Surrogate-model predictions

Crystal  Symmetry  Case  Method  Remark  Result
4H-SiC  -  single P atom replacing Si directly beside one Ba atom in place of a host C atom  ML-HSE06  shallow levels aren't counted  ε(+2/+1) above the valence band maximum 0.61 eV
2H-AlN  -  Zn occupying one Al site adjacent to a single P atom replacing N  ML-HSE06  shallow levels aren't counted  transition level above valence band (+1/0) 1.29 eV
θ-Al2O3  -  Na on Al's site next to a vacancy of Al  surrogate HSE06  shallow levels aren't counted  transition level above valence band (-2/-3) 2.38 eV
HfZrO4  Pc  one As atom in place of a host Zr atom immediately neighbouring one Se atom in place of a host O atom, an ordered alloy  surrogate HSE06  shallow levels aren't counted  E(+3/+1) − E_VBM 1.6 eV
zinc-blende InP  F-43m  As_In-Ta_In pair  estimated HSE06  shallow levels aren't counted  thermodynamic +1/0 level above the valence band 1.2 eV
2H-MoS2  P63/mmc  F on S's site next to interstitial vanadium (V, which isn't a vacancy)  ML-estimated hybrid DFT (HSE06)  shallow levels aren't counted  charge-state transition level (1+/0) referenced to the VBM 1 eV
β-Si3N4  -  interstitial H next to interstitial N  ML-HSE06  shallow levels aren't counted  transition level above valence band (0/-2) 3.54 eV
baddeleyite-type HfO2  -  fluorine atom occupying an oxygen site next to an extra, interstitial manganese atom  ML-HSE06  shallow levels aren't counted  -1/-2 thermodynamic level (from VBM) 5.42 eV
hexagonal La2O3  -  Ge on La's site next to W on La's site  ML-HSE06  shallow levels aren't counted  thermodynamic 0/-2 level above the valence band 4.25 eV
wurtzite ZnO  -  nearest-neighbor pair of Sn substituting for Zn and Ga on the Zn site  ML-predicted HSE06  shallow levels aren't counted  transition level above valence band (+2/+1) 2.09 eV
α-quartz SiO2  P3221  interstitial H and the Sb-on-Si substitution side by side  ML-predicted HSE06  shallow levels aren't counted  thermodynamic charge transition level (+2/0) from the valence band 2.67 eV
orthorhombic Si2N2O  -  Be_Si substitutional defect with one Fe atom in place of a host Si atom as its nearest neighbour  ML-predicted HSE06  shallow levels aren't counted  energy of the +1/0 transition above the valence band top 0.14 eV
crystalline InGaZnO4, with Ga and Zn ordered in rows  -  In at an interstitial site as a nearest neighbour of the Sn-on-In substitution  surrogate HSE06  shallow levels aren't counted  ε(+2/+1) − E_V 2.98 eV
β-Ga2O3  C2/m  Ta replacing a Ga atom beside an In atom occupying a Ga site  ML-estimated HSE06  shallow levels aren't counted  +2/+1 level, VBM-referenced 3.31 eV
zinc-blende GaP  -  vacancy left by a missing Ga atom in the first coordination shell of an empty Ga lattice site  ML-estimated HSE06  shallow levels aren't counted  thermodynamic charge transition level (-2/-3) from the valence band 1.35 eV
monoclinic ZrO2  -  substitutional Ge on the Zr sublattice next to a Si atom occupying a Zr site  ML-predicted HSE06  shallow levels aren't counted  transition level above valence band (+1/0) 0.81 eV